Estimates, from a fitted model

Columns: ML-estimated tensile modulus [gigapascals]; ML-estimated enthalpy of formation ΔH_f [eV/atom]; ML-estimated shear modulus [GPa]
O0.99Cl0.01N0.99: 12.6 0.14 4.98
Rh0.3V0.7C2: 268 -0.02 109
Ga0.09Cu2Si0.91Se3: 62 -0.39 23.9
Zr2.28Ni2Sn0.72 (P42/mnm, No. 136): 168 -0.60 61
La3TaO7: 177 -3.7 70
V0.9Co0.1: 155 -0.09 60
NaInSn2O6: 181 -2.0 71
O3Si0.91Ge0.09C2 (P63/mmc, No. 194): 27.5 -1.4 11.0
NaB6: 208 -0.16 84
Hf2Nb2O7: 234 -3.2 90
B8O16Pb2SeYb2: 142 -2.7 55
TlHg2: 14.8 -0.04 5.4
Lu2Mo2O7: 212 -2.9 81
Dy3Nb0.24Ta0.76O7: 205 -3.7 83
MnAlIn2 (Fm-3m, No. 225): 85 -0.06 32.9
LaMgSi8Co3: 203 -0.45 81
YGa2C2: 227 -0.34 95
Ti4.66Ta3.34O0.02: 86 -0.03 32.0
Ni4H6S4O15: 78 -1.3 31.4
SnAu3: 60 -0.10 20.6
dinickel germanide: 135 -0.31 49.1
Rh4N: 258 0.15 100
Ru2O2NI (C2/c, No. 15): 85 -0.59 33.1
Ti0.88Nb0.12C: 471 -1.0 196
GaSiN2: 261 -1.1 104
Cu2Ga0.04Si0.96Se3: 64 -0.38 24.6
Al2.6942Te0.2343Ni2.0495Fe0.022: 202 -0.58 80
Na17Si4: 19.7 -0.08 8.1
ordered LaTa0.5Nb0.5O4: 152 -3.5 59
Ru3C2 (Pnma, No. 62): 331 0.12 133
Mo0.87V0.13N: 471 -0.58 185
Ga0.2Cu2Ge0.8Se3: 59 -0.33 23.2